At the ML-r2SCAN+rVV10 level, a LaGa2 (0001)/NaF (100) junction shows an interfacial dipole of 2.51 eV.

According to ML-r2SCAN+rVV10, a Cu (100)/MoSe2 (0001) junction, coincidence cell 2 has an interfacial dipole of 0.18 eV.

At the ML-r2SCAN+rVV10 level, a Mo2N (101)/Sb2TeSe2 (0001) junction shows an interfacial dipole of -0.49 eV.

According to ML-r2SCAN+rVV10, Fm-3m LaH2(111) on Pm-3m BaSnO3(100) has an interfacial dipole of -0.97 eV.

According to ML-r2SCAN+rVV10, a BiOBr (001)/BaSnO3 (100) junction has an interfacial dipole of -0.65 eV.

According to ML-r2SCAN+rVV10, a SrS2 (001)/La2O2Te (103) junction, coincidence cell 2 has an interfacial dipole of 0.97 eV.

At the ML-r2SCAN+rVV10 level, an YSi (010)/trigonal Si3N4 (10-10) junction shows an interfacial dipole of -1.91 eV.

At the ML-r2SCAN+rVV10 level, P42/nmc ZrO2(001) on P-3m1 BaMg2As2(0001) shows an interfacial dipole of 0.53 eV.

At the ML-r2SCAN+rVV10 level, Pnma NaMgF3(010) on I4/mmm K2HgO2(001) shows an interfacial dipole of 2.69 eV.

At the ML-r2SCAN+rVV10 level, a Ca4Sb2O (001)/BiAlO3 (11-20) junction shows an interfacial dipole of -0.35 eV.

According to ML-r2SCAN+rVV10, P42/mnm MgF2(101) on I-42m Zr3GeO8(001) has an interfacial dipole of -0.05 eV.

According to ML-r2SCAN+rVV10, a BaMg2P2 (0001)/polar orthorhombic ZrO2 (100) junction has an interfacial dipole of -0.94 eV.

According to ML-r2SCAN+rVV10, a La2O2Te (102)/ZnO (10-10) junction has an interfacial dipole of -1.33 eV.

According to ML-r2SCAN+rVV10, a SiO2 (101) [I-42d]/BaO2 (001) junction has an interfacial dipole of 3.16 eV.

According to ML-r2SCAN+rVV10, a BaPd (010)/ZnPtF6 (01-12) junction has an interfacial dipole of -4.47 eV.

According to ML-r2SCAN+rVV10, a WC (10-10)/LaYO3 (001) junction, coincidence cell 3 has an interfacial dipole of 2.63 eV.

According to ML-r2SCAN+rVV10, a SrIn2P2 (0001)/ZrSiO4 (110) junction has an interfacial dipole of -0.07 eV.

According to ML-r2SCAN+rVV10, a t-HfO2 (100)/WSe2 (0001) junction has an interfacial dipole of 0.24 eV.

At the ML-r2SCAN+rVV10 level, a Dy2O3 (110)/AlInN2 (100) [wurtzite (11-20)] junction shows an interfacial dipole of -1.95 eV.

According to ML-r2SCAN+rVV10, Fm-3m Ir(100) on P42/mnm MgTa2O6(100) has an interfacial dipole of -0.05 eV.

At the ML-r2SCAN+rVV10 level, an Ag3AsS3 (11-20)/ZnAl2Se4 (100) junction shows an interfacial dipole of -0.13 eV.

According to ML-r2SCAN+rVV10, a SrBi2Ta2O9 (110)/Ag2BaS2 (0001) junction has an interfacial dipole of 0.00 eV.

According to ML-r2SCAN+rVV10, Fm-3m BaSe(100) on R-3m Bi2Se3(0001) has an interfacial dipole of -0.45 eV.

According to ML-r2SCAN+rVV10, Fm-3m Ag(111) on Pnma PrScO3(101) has an interfacial dipole of 1.51 eV.